Estimates, from a fitted model

Each compound, then its ML-estimated elastic constant C11 [GPa]
V0.2Zr0.8 is 120
K6Sb5Ga3 is 37
SnTe₂ (P3̄m1) is 66
Ba₄Cr₃ClF₁₆ is 76
HfNi2B2C is 360
F2 is 6.3
Sm₃Al₂As₅O₂₀ is 170
MoSO is 290